A fitted model's guesses for possibly hypothetical materials.

Calculations on CsSnTeSe2 (P-1) (temperature: 300 K) with ML-DFT-r2SCAN yield a monoisotopic lattice thermal conductivity of 0.5 W m-1 K-1.
Calculations on a neutral O vacancy in La2PdO4 (I4/mmm) (O-rich) with ML-DFT-r2SCAN yield an energy of formation of 2.1 eV.